We study KAu$_{2}$BrO$_{6}$, whose ML-estimated ΔH_f is -0.45 eV per atom.
We study Li3InP2, whose ML-estimated band gap energy is 1.62 eV.